Surrogate-model predictions

Task: estimate the ML-estimated r2SCAN+rVV10 result for Ho(10-10) on a K2Pt(111) substrate (remark: this method failed a lab check: work of separation).
Answer: work of separation 1.3 J/m²

Q: What does ML-estimated r2SCAN+rVV10 give for P213 PtAl(110) on P63/mmc Os(10-11)?
A: The work of separation is 4.22 J/m².

Q: What does ML-estimated r2SCAN+rVV10 give for Ga2AsP(001) [zincblende (100)] on a TiO2(112) [I41/amd] substrate?
A: The work of separation is 0.71 J/m².

Task: estimate the ML-estimated r2SCAN+rVV10 result for KZnF3(100) on a LaTaO4(001) substrate.
Answer: work of separation 1.19 J/m²

Task: estimate the ML-estimated r2SCAN+rVV10 result for I4/mmm Ba2HfS4(001) on Fm-3m BaTe(100).
Answer: work of separation 0.89 J/m²

Q: What does ML-estimated r2SCAN+rVV10 give for ZrN(100) on a Cu(111) substrate?
A: The work of separation is 2.39 J/m².

Task: estimate the ML-estimated r2SCAN+rVV10 result for MgPd(100) on a TaS2(0001) substrate.
Answer: work of separation 2.2 J/m²

Q: What does ML-estimated r2SCAN+rVV10 give for ZrH2(101) on a CdAs2O6(10-11) substrate (remark: this method failed a lab check: work of separation)?
A: The work of separation is 2.4 J/m².

Q: What does ML-estimated r2SCAN+rVV10 give for Rh(110) on a GaBO3(10-11) substrate (remark: this method failed a lab check: work of separation)?
A: The work of separation is 1.21 J/m².

Task: estimate the ML-estimated r2SCAN+rVV10 result for BeAl2O4(101) covered by Ni(111) (remark: this method failed a lab check: a work of adhesion's change between two substrates).
Answer: work of separation 1.43 J/m²

Task: estimate the ML-estimated r2SCAN+rVV10 result for SrHfO3(001) covered by Co(0001) (remark: this method failed a lab check: a work of adhesion's change between two substrates).
Answer: work of separation 1.55 J/m²

Task: estimate the ML-estimated r2SCAN+rVV10 result for Mo2N(100) on an Os(10-10) substrate.
Answer: work of separation 4.77 J/m²

Task: estimate the ML-estimated r2SCAN+rVV10 result for ScSb(100) on a FeNi3(100) substrate.
Answer: work of separation 2.79 J/m²

Task: estimate the ML-estimated r2SCAN+rVV10 result for P213 PtAl(110) on Fm-3m Pd(100).
Answer: work of separation 3.92 J/m²

Task: estimate the ML-estimated r2SCAN+rVV10 result for hexagonal NbN(10-10) on a Ni2Si(101) substrate.
Answer: work of separation 2.25 J/m²

Q: What does ML-estimated r2SCAN+rVV10 give for Pnma IrSi(011) on Pnma PdSi(011)?
A: The work of separation is 3.58 J/m².